Estimated by a model fitted to DFT

Calculations on a film of α-V$_{3}$S(110) on α-Pt$_{2}$Si(112) with ML-estimated r2SCAN+rVV10 yield a W$_{sep}$ of 3 J/m².
Calculations on P6/mmm YB2(10-11) on Cmcm ScGe(001) with ML-estimated r2SCAN+rVV10 yield a W$_{sep}$ of 1.9 J/m².
With ML-estimated r2SCAN+rVV10, we obtain for Pnnm Ti2Se(100) on P-6m2 InSe(0001) (remark: this method failed a lab check: work of separation) a W$_{sep}$ of 1.6 J/m².
Calculations on P6/mmm YB2(11-20) on C2/m AlNbO4(20-1) with ML-estimated r2SCAN+rVV10 (remark: this method failed a lab check: work of separation) yield a W$_{sep}$ of 2 J/m².
Calculations on a film of hexagonal TaSi$_{2}$(10$\bar{1}$0) on tetragonal CuAl$_{2}$(101) with ML-estimated r2SCAN+rVV10 yield a W$_{sep}$ of 2.9 J/m².
With ML-estimated r2SCAN+rVV10, we obtain for a film of hexagonal Zn(0001) on monoclinic MgGeO$_{3}$(11$\bar{1}$) (remark: this method failed a lab check: work of separation) a W$_{sep}$ of 0.8 J/m².
With ML-estimated r2SCAN+rVV10, we obtain for a film of monoclinic TaS$_{3}$(10$\bar{2}$) on tetragonal BaHI(001) (remark: this method failed a lab check: work of separation) a W$_{sep}$ of 0.2 J/m².
Calculations on a film of cubic LuPd(100) on orthorhombic Hf$_{3}$AlN(001) with ML-estimated r2SCAN+rVV10 yield a W$_{sep}$ of 3.2 J/m².
Calculations on a film of hexagonal ZrNi$_{3}$(10$\bar{1}$1) on NiAs-type RhTe(10$\bar{1}$1) with ML-estimated r2SCAN+rVV10 yield a W$_{sep}$ of 3.1 J/m².
Calculations on AgMg(110) on MoB$_{2}$(01$\bar{1}$2) with ML-estimated r2SCAN+rVV10 (remark: this method has passed no lab check, and failed one on pairs that react) yield a W$_{sep}$ of 2.5 J/m².
Calculations on P4/mcc TaTe4(110) on Pm-3m TbMg(110) with ML-estimated r2SCAN+rVV10 yield a W$_{sep}$ of 1.7 J/m².
Calculations on a film of orthorhombic BiTi$_{8}$O$_{7}$(010) on cubic TiN(100) with ML-estimated r2SCAN+rVV10 yield a W$_{sep}$ of 1.8 J/m².
With ML-estimated r2SCAN+rVV10, we obtain for a film of rhombohedral KTbS$_{2}$(10$\bar{1}$4) on orthorhombic LaAsTe(001) a W$_{sep}$ of 0.9 J/m².
Calculations on a film of cubic Cu$_{3}$Au(110) on orthorhombic Bi$_{2}$TeO$_{6}$(010) with ML-estimated r2SCAN+rVV10 (remark: this method failed a lab check: work of separation) yield a W$_{sep}$ of 1.6 J/m².
Calculations on a film of cubic ScPd$_{3}$(110) on hexagonal MoN(10$\bar{1}$0) with ML-estimated r2SCAN+rVV10 yield a W$_{sep}$ of 3.4 J/m².
With ML-estimated r2SCAN+rVV10, we obtain for a film of orthorhombic AlInN$_{2}$(100) [wurtzite (11-20)] on perovskite CaSnO$_{3}$(010) a W$_{sep}$ of 3.1 J/m².